Task: estimate the ML-r2SCAN on a learned potential's paths result for Ac migration by the vacancy mechanism in AcSi [Cmcm] (path: the easiest).
Answer: E_mig 1.20 eV